Estimates for ideal, clean interfaces

estimated r2SCAN+rVV10 run on TaN-terminated TaN(11−21) (ε-TaN structure)–Pt(111) interface (remark: this method has passed no lab check, and failed one on pairs that react) finished: work of separation = 3.84 J/m²
estimated r2SCAN+rVV10 run on Pd₂B(101) [Pnnm] grown on WN(0001) [P-6m2] finished: work of separation = 4.97 J/m²
estimated r2SCAN+rVV10 run on Nb₂AlC(0001) [P6₃/mmc] grown on Cu₂O(111) [Pn-3m] (remark: this method failed a lab check: work of separation) finished: work of separation = 4.53 J/m²
estimated r2SCAN+rVV10 run on ScB₁₂(111) [Fm-3m] grown on YB₁₂(111) [Fm-3m] finished: work of separation = 6.09 J/m²
estimated r2SCAN+rVV10 run on VH₂(110) [Fm-3m] grown on HfO₂(111) [Fm-3m] (remark: this method failed a lab check: work of separation) finished: work of separation = 1.69 J/m²
estimated r2SCAN+rVV10 run on SrGd₂O₄(100) [Pnma] grown on Ba₃Nb₂O₈(0001) [R-3m] finished: work of separation = 0.83 J/m²
estimated r2SCAN+rVV10 run on BaTe₃(101) [P-42₁m] grown on RbPrSe₂(0001) [R-3m] finished: work of separation = 0.51 J/m²
estimated r2SCAN+rVV10 run on YNi₂(111) [Fd-3m] grown on MoS₂(0001) [R3m] (remark: this method failed a lab check: work of separation) finished: work of separation = 1.84 J/m²
estimated r2SCAN+rVV10 run on AlGaAs₂(112) [P-4m2] [zincblende (110)] grown on RuSi(110) [P2₁3] finished: work of separation = 2 J/m²
estimated r2SCAN+rVV10 run on P21/m Pt6Si5(001) on Fm-3m Ag(110) finished: work of separation = 2.26 J/m²
estimated r2SCAN+rVV10 run on AuSn₄(001) [Ccce] grown on YOF(0001) [R-3m] (remark: this method failed a lab check: work of separation) finished: work of separation = 0.25 J/m²
estimated r2SCAN+rVV10 run on Cu3Au(111) on RhSi(110) (FeSi structure) (remark: this method has passed no lab check, and failed one on pairs that react) finished: work of separation = 2.79 J/m²
estimated r2SCAN+rVV10 run on Ru-terminated RuSi(111) (caesium chloride structure)–Rh(001) interface (remark: this method has passed no lab check, and failed one on pairs that react) finished: work of separation = 4.11 J/m²
estimated r2SCAN+rVV10 run on MnO₂(100) [P4₂/mnm] grown on SnO₂(110) [P4₂/mnm] finished: work of separation = 1.34 J/m²
estimated r2SCAN+rVV10 run on AlP(111)A [F-43m] grown on BaMg₂P₂(0001) [P-3m1] finished: work of separation = 1.27 J/m²
estimated r2SCAN+rVV10 run on HfC(100) [Fm-3m] grown on IrSi(011) [Pnma] finished: work of separation = 2.41 J/m²